# Predictions of a model fitted to DFT (not first-principles results)

cubic PtMgRa2O6 in Fm-3m
functional: ML-r2SCAN
reflection dip wavelength λ_dip: 521 nm

Al2InGa3Rh6 in I-42m
functional: ML-r2SCAN
reflection dip wavelength λ_dip: 576 nm

cubic Al16Pt7Zr6 in Fm-3m
functional: ML-r2SCAN
reflection dip wavelength λ_dip: 602 nm

orthorhombic GaSr2Ge2 in Ibam
functional: ML-r2SCAN
reflection dip wavelength λ_dip: 548 nm

PtBe7Sn8As16 in I-4
functional: ML-r2SCAN
reflection dip wavelength λ_dip: 564 nm

orthorhombic Al3Ni in Cmcm
functional: ML-r2SCAN
reflection dip wavelength λ_dip: 542 nm

hexagonal In12IrLa4 in P-6m2
functional: ML-r2SCAN
reflection dip wavelength λ_dip: 504 nm

orthorhombic Rh6Bi3GaZn2 in Immm
functional: ML-r2SCAN
reflection dip wavelength λ_dip: 526 nm

orthorhombic GaPtLaCa in Amm2
functional: ML-r2SCAN
reflection dip wavelength λ_dip: 440 nm

tetragonal Cu3RhCa2As4 in P-4m2
functional: ML-r2SCAN
reflection dip wavelength λ_dip: 487 nm

tetragonal Bi2Y2Cs2Se in I4/mmm
functional: ML-r2SCAN+rVV10
reflection dip wavelength λ_dip: 504 nm

Pd5Ni in P4/mmm
functional: ML-r2SCAN
reflection dip wavelength λ_dip: 451 nm